Neural-network predictions for real and hypothetical materials.

Within ML-r²SCAN+rVV10, orthorhombic LiTeI4 (#66) is found to have a reflectance (550 nm) of 51.2 %.